Output of a DFT surrogate for materials that may not exist:

Ga(010)/MgCO3(10−14) interface by ML-r2SCAN+rVV10 with HSE06 band edges → electron barrier height 2.89 eV
RuAl(110)/CaTiO3(100) interface by ML-r2SCAN+rVV10 with HSE06 band edges → electron barrier height 0.19 eV
Ag(001)/InTaO4(−111) interface by ML-r2SCAN+rVV10 with HSE06 band edges → electron barrier height 2.05 eV
Sb(0001) on GaPO4(01−12) (berlinite structure) by ML-r2SCAN+rVV10 with HSE06 band edges → electron barrier height 2.20 eV